Estimates, from a fitted model

For each compound: ML-estimated average atomic volume [Å^3]; ML-estimated incompressibility [GPa]; ML-estimated Young's modulus [GPa]
ReFeBeO$_4$: 10.39 157 166
Tl$_2$LaF$_5$: 18.84 34.8 40.8
FeBa$_2$P$_2$H$_8$O$_{12}$: 10.83 44.6 55
N$_5$As$_4$: 15.06 56 99
AgHoBaTe$_3$: 31.6 38.3 52
Ba$_{0.06}$Sr$_{0.94}$Ca$_4$Se$_5$ (C2/m): 27.0 51 80
CuCo$_2$Te$_4$: 21.3 78 76
CaGe$_2$P$_2$: 21.0 64 103
PH$_5$NCl: 11.25 12.2 19.2
TlTi$_2$I$_3$O$_{13}$: 14.59 46.9 73
C$_6$FN$_6$Na$_3$O$_6$Sr$_2$: 12.42 42.2 49.8
NiSi3Pd: 14.18 152 153
LiAlBP2HO9: 10.05 65 115
Ba2H6Li4O4F: 10.96 38.7 67
LiYbTe2: 27.6 39.5 48.5
AgSrF$_7$: 14.14 35.7 34.7
Ag$_2$Li$_2$TeC$_4$O$_7$: 13.79 32.1 36.8
In$_9$BH$_{10}$Br$_3$O: 18.99 22.0 25.6
AgDySrSe$_3$: 25.4 51 68
WSe$_{0.8}$S$_{1.2}$: 18.73 56 96
Cu$_3$Y$_2$CsS$_5$: 21.3 58 78
V$_3$Ge$_5$H$_{18}$Se$_6$N$_2$O$_{21}$: 11.79 31.9 40.6
TbRe2: 18.62 203 167
Gd$_5$N$_2$Cl$_9$: 22.7 52 60